Machine-learning estimates, not calculations

{"formula": "GaP", "sg": "F-43m", "case": "W migration by the interstitial mechanism, zinc-blende, charge +2", "xc": "ML-predicted DFT (r2SCAN)", "migration barrier [eV]": 1.29}
{"formula": "diamond-cubic elemental silicon", "case": "Inᵢ migration, 1- charge state", "xc": "ML-predicted DFT (r2SCAN)", "migration barrier [eV]": 0.86}
{"formula": "β-trisilicon tetranitride", "case": "Snᵢ migration, 1+ charge state", "xc": "ML-hybrid DFT (HSE06)", "migration barrier [eV]": 0.16}
{"formula": "fcc elemental silver", "case": "Fᵢ migration", "xc": "ML-predicted DFT (r2SCAN)", "migration barrier [eV]": 0.32}
{"formula": "α-quartz germanium oxide", "case": "migration of the Te_O–V_O pair, 2+ charge state", "xc": "ML-DFT (r2SCAN)", "migration barrier [eV]": 3.09}
{"formula": "rocksalt titanium monocarbide", "case": "migration of the Zn_Ti–V_Ti pair", "xc": "ML-estimated DFT (r2SCAN)", "migration barrier [eV]": 4.85}
{"formula": "orthorhombic yttrium trifluoride", "case": "Teᵢ migration, neutral charge state", "xc": "ML-predicted DFT (r2SCAN)", "migration barrier [eV]": 0.73}
{"formula": "BN", "sg": "F-43m", "case": "Ge migration by the interstitial mechanism, zinc-blende, charge +2", "xc": "ML-estimated DFT (r2SCAN)", "migration barrier [eV]": 2.64}
{"formula": "zincblende zinc(II) sulfide", "case": "Moᵢ migration, 1+ charge state", "xc": "ML-DFT (r2SCAN)", "migration barrier [eV]": 0.87}
{"formula": "wurtzite zinc(II) oxide", "case": "Yᵢ migration, 3+ charge state", "xc": "surrogate DFT (r2SCAN)", "migration barrier [eV]": 1.14}
{"formula": "fcc copper", "case": "migration of the Li_Cu–V_Cu pair", "xc": "surrogate DFT (r2SCAN)", "migration barrier [eV]": 0.67}
{"formula": "4H-carborundum", "case": "migration of the N_C–V_C pair, 3+ charge state", "xc": "ML-estimated DFT (r2SCAN)", "migration barrier [eV]": 4.48}
{"formula": "zincblende gallium(III) antimonide", "case": "migration of the Zr_Ga–V_Ga pair, neutral charge state", "xc": "ML-DFT (r2SCAN)", "migration barrier [eV]": 1.75}
{"formula": "zincblende gallium(III) arsenide", "case": "Hfᵢ migration, 2+ charge state", "xc": "ML-estimated hybrid DFT (HSE06)", "migration barrier [eV]": 1.83}
{"formula": "garnet Y₃Al₅O₁₂", "case": "migration of the I_O–V_O pair, 3+ charge state", "xc": "ML-predicted DFT (r2SCAN)", "migration barrier [eV]": 2.35}
{"formula": "ZrSiO4", "sg": "I41/amd", "case": "C migration by the interstitial mechanism, zircon-type, charge 0", "xc": "ML-estimated hybrid DFT (HSE06)", "migration barrier [eV]": 1.61}
{"formula": "rocksalt titanium mononitride", "case": "migration of the Ta_N–V_N pair", "xc": "ML-DFT (r2SCAN)", "migration barrier [eV]": 3.86}
{"formula": "diamond-cubic carbon", "case": "Wᵢ migration, 2+ charge state", "xc": "ML-estimated hybrid DFT (HSE06)", "migration barrier [eV]": 3.44}
{"formula": "zincblende zinc telluride", "case": "Ruᵢ migration, 1+ charge state", "xc": "surrogate DFT (r2SCAN)", "migration barrier [eV]": 0.82}
{"formula": "monoclinic zirconium oxide", "case": "Znᵢ migration, 2+ charge state", "xc": "estimated DFT (r2SCAN)", "migration barrier [eV]": 2.22}
{"formula": "diamond-cubic germanium", "case": "migration of the O_Ge–V_Ge pair, 1+ charge state", "xc": "ML-DFT (r2SCAN)", "migration barrier [eV]": 1.39}
{"formula": "wurtzite aluminium nitride", "case": "Crᵢ migration, 2+ charge state", "xc": "ML-predicted DFT (r2SCAN)", "migration barrier [eV]": 2.31}
{"formula": "fcc gold", "case": "migration of the Pd_Au–V_Au pair", "xc": "ML-DFT (r2SCAN)", "migration barrier [eV]": 0.89}
{"formula": "cuprite dicopper oxide", "case": "Auᵢ migration, 1+ charge state", "xc": "ML-estimated hybrid DFT (HSE06)", "migration barrier [eV]": 0.38}